Surrogate-model predictions

- niobium pentoxide (100) with a bismuth tantalate (010) overlayer: ML-estimated r²SCAN+rVV10 work of separation 0.36 J/m²
- Ru2Si (001) with a titanium silicon carbide (0001) overlayer: ML-estimated r²SCAN+rVV10 work of separation 5.01 J/m²